Surrogate-model predictions

| compound | case | method | result |
|---|---|---|---|
| InP | Ca_In-Be_In associate | ML-estimated hybrid DFT (HSE06) | binding energy (positive if they attract) (Be_In(-1) + Ca_In(-1) → Be_In–Ca_In(-2)) -0.17 eV |
| β-Ga2O3 | Mo_Ga-F_O associate | ML-predicted hybrid DFT (HSE06) | binding energy (positive if they attract) (F_O(+1) + Mo_Ga(+1) → F_O–Mo_Ga(+2)) -0.49 eV |